A fitted model's guesses for known or invented materials (not first-principles results).

ML-r2SCAN+rVV10 shifted to the HSE06 gap run on KGaTe3 (P1) finished: predicted excess of the optical onset over the energy gap = 0.210 eV
ML-DFT (r2SCAN) run on Pu(MoO3)2 (Pnma) finished: Debye temperature Θ_D based on the mean phonon frequency ⟨ω⟩ = 673 K
ML-DFT (r2SCAN) run on YCu6Al6 (Immm, no. 71) finished: C13 = 64 GPa
ML-r2SCAN+rVV10 run on Pd4S(001)/WC(10-10) finished: contact potential difference = -0.74 eV
ML-r2SCAN+rVV10 run on BaYAgSe3 (P2/c, no. 13) finished: C44 = 26.9 GPa
ML-DFT (r2SCAN) run on Zr2Ru3Ga2 (C2/m) finished: first (lowest) plasmon energy = 16.4 eV
ML-DFT (r2SCAN) run on Sc3CuPd2 (Pmmm, no. 47) finished: S-wave velocity V_S = 2.53 km/s
ML-r2SCAN+U and HSE06 run on MgBi4Mo3O13 (Pm, no. 6) finished: maximum longitudinal piezoelectric stress coefficient = 3.20 C m⁻²